Estimates for ideal, clean interfaces

1. Ta<sub>2</sub>C(01-11) (P-3m1) covered by NbIr<sub>3</sub>(111) (Pm-3m): ML-r2SCAN+rVV10 work of separation 4.55 J/m²
2. Cd(0001) (P6<sub>3</sub>/mmc) covered by InTe(111) (Fm-3m): ML-r2SCAN+rVV10 work of separation 0.77 J/m²
3. Co(111) (Fm-3m) covered by Rh<sub>2</sub>P(100) (Fm-3m): ML-r2SCAN+rVV10 work of separation 4.05 J/m²
4. P4/mmm FePt(101) on R-3 ZnPdF6(0001): ML-r2SCAN+rVV10 (remark: this method failed a lab check: work of separation) work of separation 2.28 J/m²
5. Pt(001) coating on VN(001) (rock salt structure): ML-r2SCAN+rVV10 (remark: this method has passed no lab check, and failed one on pairs that react) work of separation 2.66 J/m²
6. SnWO<sub>4</sub>(010) (Pnna) covered by BiTaO<sub>4</sub>(010) (Pnna): ML-r2SCAN+rVV10 work of separation 1.5 J/m²
7. Co(0001) coating on N-terminated Ta<sub>2</sub>N(0001) (ε-Fe2N structure): ML-r2SCAN+rVV10 (remark: this method has passed no lab check, and failed one on pairs that react) work of separation 2.94 J/m²
8. NiAl(110) coating on NbC(001) (rock salt structure): ML-r2SCAN+rVV10 (remark: this method has passed no lab check, and failed one on pairs that react) work of separation 2.19 J/m²
9. ZnCl<sub>2</sub>(110) (Pna2<sub>1</sub>) covered by Ba<sub>4</sub>Ta<sub>2</sub>O<sub>9</sub>(10-12) (P6<sub>3</sub>/m): ML-r2SCAN+rVV10 work of separation 1 J/m²
10. CoSn<sub>2</sub>(100) (I4/mcm) covered by Ni<sub>3</sub>P(110) (I-4): ML-r2SCAN+rVV10 work of separation 1.81 J/m²
11. K(110) (Im-3m) covered by V<sub>3</sub>Si(110) (Pm-3n): ML-r2SCAN+rVV10 work of separation 1.17 J/m²
12. Cu<sub>2</sub>O(110) (Pn-3m) covered by LaYO<sub>3</sub>(001) (Pnma): ML-r2SCAN+rVV10 work of separation 1.76 J/m²